Calculated results with some random noise added

zinc blende SiGe [F-43m], substitutional C on the Si site complexed with substitutional B on the Ge site, alloy in an ordered configuration by approximate HSE (remark: B_Ge–C_Si(-1) can rearrange into a lower defect; C_Si(0) can rearrange into a lower defect) => binding energy Eb (neutral pair from neutral constituents, > 0 is attractive) -0.37 eV
alpha-Al2O3 [R-3c], substitutional Zr on the Al site complexed with substitutional Si on the Al site by approximate HSE => binding energy Eb (Si_Al (q = -1) + Zr_Al (q = -1) -> (Si_Al–Zr_Al) (q = -2), > 0 is attractive) 1.93 eV